Calculated results with some random noise added

{"formula": "monoclinic hafnia", "sg": "P2₁/c, #14", "case": "nitrogen–tin defect pair (Nᵢ–Sn_Hf)", "xc": "approximate HSE06", "remark": "N_i can rearrange into a lower defect", "pair binding energy (Sn_Hf (q = 0) + Nᵢ (q = +1) ⇌ (Sn_Hf–Nᵢ) (q = +1), > 0 is attractive) [eV]": -0.06}